Rough figures, taken from calculations and perturbed at random.

With the approximate hybrid DFT (HSE06) functional, the metastable transition level above valence band (+2/+1) for O on As's site next to O on As's site in zinc-blende GaAs (F-43m) works out to about 0.39 eV.
Approximate hybrid DFT (HSE06) predicts the metastable transition level above valence band (-1/-2) for a vacancy–vacancy defect pair (v_O–v_Zr) in monoclinic ordered Hf0.5Zr0.5O2 (Pc, No. 7, chemically ordered alloy) to be about 1.76 eV.
With approximate DFT (r2SCAN), the metastable transition level above valence band (+4/+3) for F on O's site next to N on O's site in ZrSiO4 (I41/amd) is about -0.27 eV.
The approximate hybrid DFT (HSE06) number for the metastable transition level above valence band (0/-1) of a Hf–P defect pair (Hf_Si–P_Si) in low quartz (silicon dioxide) (remark: Hf_Si–P_Si(-1) has rearranged away from the named sites; the host may rearrange around Hf_Si–P_Si(-1)) is about 4.43 eV.
The approximate hybrid DFT (HSE06) result for the metastable transition level above valence band (-1/-2) of F on O's site next to a vacancy of Ti in rutile TiO2 (P42/mnm) (remark: sensitive to the host's soft mode; F_O–v_Ti can rearrange into a lower defect) is 1.46 eV.
At the approximate DFT (r2SCAN) level, the metastable transition level above valence band (+1/0) for a Ca–vacancy defect pair (Ca_Ga–v_Ga) in monoclinic gallia (remark: Ca_Ga–v_Ga(0) can rearrange into a lower defect; Ca_Ga–v_Ga can rearrange into a lower defect) is about -1.42 eV.
The approximate DFT (r2SCAN) metastable transition level above valence band (0/-1) for Cl on O's site next to a vacancy of Zr in monoclinic ZrO2 (P21/c) (remark: Cl_O–v_Zr(0) can rearrange into a lower defect; the host may rearrange around Cl_O–v_Zr(0); Cl_O–v_Zr can rearrange into a lower defect) is about 0.49 eV.
The entry for Nb on Hf's site next to interstitial O in monoclinic HfO2 (P21/c) (remark: Nb_Hf–O_i(+1) is lower with its parts further apart) records the approximate hybrid DFT (HSE06) metastable transition level above valence band (+1/0) as 2.43 eV.
For reference, the approximate hybrid DFT (HSE06) metastable transition level above valence band (0/-1) for a Zr–O defect pair (Zr_Hf–O_i) in baddeleyite-type hafnium dioxide is about 3.02 eV.
Note that the approximate hybrid DFT (HSE06) metastable transition level above valence band (+1/0) for a H interstitial defect (H_i) in zinc-blende ZnS is 3.09 eV.
Checked the approximate hybrid DFT (HSE06) metastable transition level above valence band (+2/+1) for a Cd–P defect pair (Cd_Ga–P_N) in wurtzite gallium(III) nitride (remark: Cd_Ga–P_N can rearrange into a lower defect) and got -0.2 eV.
For a Hf–Si defect pair (Hf_Al–Si_Al) in alpha-aluminium oxide (R-3c, No. 167), the metastable transition level above valence band (-2/-3) at the approximate DFT (r2SCAN) level of theory is 7.3 eV.
With exchange and correlation described by approximate DFT (r2SCAN), the metastable transition level above valence band (+1/0) for a C–Mg defect pair (C_N–Mg_Al) in wurtzite aluminum nitride is -0.11 eV.
The short answer is that the approximate hybrid DFT (HSE06) metastable transition level above valence band (-1/-2) for Ca on La's site next to a vacancy of La in rhombohedral LaAlO3 (R-3c) is 1.4 eV.
Result for a B–F defect pair (B_Si–F_O) in sinoite (disilicon dinitride oxide), approximate DFT (r2SCAN) level, metastable transition level above valence band (0/-1): about 5.6 eV.
For Ge on La's site next to Zr on La's site in hexagonal La2O3 (P-3m1), we find the approximate DFT (r2SCAN) metastable transition level above valence band (+2/+1) to be about 3.27 eV.
